Surrogate-model predictions

ferroelectric orthorhombic HfO2, W replacing a Hf atom beside a Si atom occupying a Hf site by ML-HSE06 (remark: shallow levels aren't counted) -> ε(+1/0) referenced to the valence band edge 3.74 eV
beta-Ga2O3 [C2/m], Ba_Ga-N_O complex by surrogate HSE06 (remark: shallow levels aren't counted) -> transition level above valence band (+2/+1) 1.7 eV